Neural-network predictions for known or invented materials (not first-principles results):

ML-r²SCAN predicts that CoNi7Pt4 in P-1 has a bulk resistivity at room temperature of 6.2 μΩ-cm. ML-PBEsol with spin–orbit coupling gives CaRu2 in Imma a bulk resistivity at room temperature of 34.6 μΩ-cm.